{"formula": "La2Te5O13", "sg": "#2", "xc": "ML-r2SCAN", "hole eff. mass [mₑ]": 3.3}
{"formula": "KNaAmTaO5", "sg": "#129", "xc": "ML-r2SCAN", "hole eff. mass [mₑ]": 14.6}
{"formula": "Cs2HfCl2F4", "sg": "#8", "xc": "ML-r2SCAN+rVV10", "hole eff. mass [mₑ]": 7.1}
{"formula": "Cs3BiAs2O8", "sg": "#164", "xc": "ML-r2SCAN", "hole eff. mass [mₑ]": 2.61}
{"formula": "SrAgSn3AsSe3S3", "sg": "P-1", "xc": "ML-r2SCAN+rVV10", "hole eff. mass [mₑ]": 0.84}
{"formula": "Hf3TeS5", "sg": "#157", "xc": "ML-r2SCAN+rVV10", "hole eff. mass [mₑ]": 0.56}
{"formula": "H30C29Br2N8O6", "sg": "P1", "xc": "ML-r2SCAN+rVV10", "hole eff. mass [mₑ]": 13.0}
{"formula": "Rb2TaNiS4", "sg": "Fddd", "xc": "ML-r2SCAN+rVV10", "hole eff. mass [mₑ]": 10.7}
{"formula": "NaAgSnCl6", "sg": "#163", "xc": "ML-r2SCAN+rVV10", "hole eff. mass [mₑ]": 5.6}
{"formula": "ReC2O3(PO4)3", "sg": "#2", "xc": "ML-r2SCAN", "hole eff. mass [mₑ]": 14.0}
{"formula": "Ba3TlCu3Br10", "sg": "#146", "xc": "ML-r2SCAN+rVV10", "hole eff. mass [mₑ]": 5.8}
{"formula": "WTeSe", "sg": "#8", "xc": "ML-r2SCAN+rVV10", "hole eff. mass [mₑ]": 0.91}
{"formula": "Mg7Si6PoF42", "sg": "#40", "xc": "ML-r2SCAN", "hole eff. mass [mₑ]": 19.9}
{"formula": "CaIBr", "sg": "#62", "xc": "ML-r2SCAN+rVV10", "hole eff. mass [mₑ]": 1.44}
{"formula": "In2CoMnO6", "sg": "#14", "xc": "ML-r2SCAN+U", "hole eff. mass [mₑ]": 2.06}
{"formula": "Cr3O8", "sg": "#12", "xc": "ML-r2SCAN+U+rVV10", "hole eff. mass [mₑ]": 6.9}